Estimates, from a fitted model

Columns: ML-estimated optical dielectric constant; ML-estimated thermal conductivity [W/m·K]
Ni₀.₈Na₀.₂O = 4.81 11.3
Na₃Pt₂Pb₂F₁₅ = 2.54 0.96
SrPrGaSe4 = 6.2 0.94
Cd₆InAs₅ = 14.9 1.74
LaFeAsS = 13.3 2.73
Nd2Ho4S9 = 6.7 1.52
MgGe₂Br₆ = 4.49 0.81
Ga₀.₇₈C₀.₂₂N (#186) = 4.55 12.5
Cs2CdSb4C4 = 5.4 1.71
FeCCl₆ = 3.23 1.29
Ga2S3N8 = 3.76 4.36
CI2 = 5.2 2.90
Tb₂Te₃ = 11.7 1.06
Na₃IrF₇ = 2.16 1.95
Al₀.₆₄Ga₀.₀₉₇₅B₀.₀₃₂₅Fe₀.₂₃N = 5.1 11.2
TbAgO₂ = 4.49 5.5
Ag₂HgGeSe₄ = 9.1 0.433
ZnSi₀.₇₅C₀.₂₅O₃ = 2.75 2.26
TlAlS₂ = 6.0 1.05
BiTeS₂F = 9.9 0.84
CaF₁.₉₈Cu₀.₀₂ = 1.98 8.1
B₂Se₃ = 5.7 8.7
BaMn2(P2O7)2 = 2.99 2.35
CBr (P21/c) = 3.59 2.61